Estimates from a network trained on simulations for possibly hypothetical materials

crystal & space group & system & method & result \\
\hline
Co9 Ga1 Pd1 Rh16 Ru9(012) slab & Pmmm & - & ML-RPBE & ΔE_H (RPBE) -0.49 eV \\
Cr4 Ga2 O9(10$\bar{1}$0) slab & P$\bar{3}$c1 & - & an ML model of the study of adsorption in HSE06 (starting from r²SCAN's structures) & E$_{ads}$ of NH$_{3}$ (HSE06) -1.46 eV \\
Al1 Mo2(001) slab & I4/mmm & - & an ML model of the study of adsorption in HSE06 (starting from r²SCAN's structures) & HSE06-calculated sulfur adsorption energy ΔE_S -2.97 eV \\
Hf1 O6 Sn2(201) slab & C2/c & - & ML-RPBE & ΔE_H (RPBE) -0.51 eV \\
BaIn & R-3m & (0001) surface & ML-RPBE & ΔE_O (RPBE) -1.51 eV \\
ScSiS & I4/mmm & (001) surface & an ML model of the study of adsorption in HSE06 (starting from r²SCAN's structures) & HSE06-calculated oxygen adsorption energy ΔE_O 0.94 eV \\
Au1 Rh1 Sn8(010) slab & C222 & - & ML-RPBE & CH$_{3}$ adsorption energy (RPBE) 0.90 eV \\
Cs$_{2}$PtC$_{2}$H(010) slab & Imm2 & - & ML-BEEF-vdW, on RPBE's structures & O adsorption energy (BEEF-vdW) 0.72 eV \\
As1 Fe2 N1 Sr1(130) slab & Cmcm & - & ML-DFT-r2SCAN & E$_{ads}$ of NH$_{3}$ (r2SCAN) -1.00 eV \\
Mg2Fe2Au & P4/mbm & (210) surface & an ML model of the study of adsorption in HSE06 (starting from r²SCAN's structures) & HSE06-calculated sulfur adsorption energy ΔE_S -2.33 eV \\
Lu4Al2O9 & P21/c & (11-1) surface & an ML model of the study of adsorption in HSE06+D4 (starting from r²SCAN's structures) & HSE06-D4 adsorption energy of OH -0.18 eV \\
Ca3 Co1 Ni2 O12 Rh3(101) slab & P4$_{2}$/mcm & - & ML-RPBE & CO adsorption energy (RPBE) -1.64 eV \\
Mg6Ge23 & Fm-3m & (100) surface & ML-DFT-r2SCAN & r2SCAN-calculated carbon adsorption energy ΔE_C 3.47 eV \\
Ir5 S5 Sc2 Zr3(01$\bar{1}$8) slab & R3m & - & ML-DFT-r2SCAN & r2SCAN-calculated hydrogen adsorption energy ΔE_H -0.91 eV \\
In1 Si1 Zr4(001) slab & P4/mcc & - & an ML model of the study of adsorption in HSE06+D4 (starting from r²SCAN's structures) & HSE06+D4 adsorption energy of sulfur -3.88 eV \\
O12 Rh2 W3(111) slab & Pbcn & - & an ML model of the study of adsorption in HSE06+D4 (starting from r²SCAN+rVV10's structures) & HSE06+D4 adsorption energy of hydrogen -1.34 eV \\